melt-quenched amorphous Ta0.85B0.15O2.35 / ML-r²SCAN (remark: a learned potential made the glass) / εs 16.8
Ba2CuAuP2 (space group P-6m2) / ML-r²SCAN / bulk resistivity at room temperature 64 μΩ-cm
Rb2SrGe3Pb2S10 (space group #12) / ML-r²SCAN+rVV10 / average electron effective mass 1.03 m_e
(021)-oriented Bi2HgCa surface (space group #63) / ML-r²SCAN / surface energy 0.36 J/m²